Surrogate-model predictions for materials that may not exist

compound  symmetry  system  method  result
Ba<sub>12</sub>InBi<sub>2</sub>AsN<sub>4</sub>  P-1  -  ML-r2SCAN+rVV10  K<sub>0</sub> 28.7 GPa
YInF6  R-3  (11-20) surface, from the bulk band edges  ML-HSE06  E<sub>vac</sub> − E<sub>VBM</sub> 11.86 eV
Sr4Ca4GeTe6Se4  Cc  -  ML-r2SCAN and r2SCAN+rVV10  low-frequency dielectric constant 14.1
Co3Si2Ru4Rh3  Pm  -  ML-r2SCAN  ħω_p 2.92 eV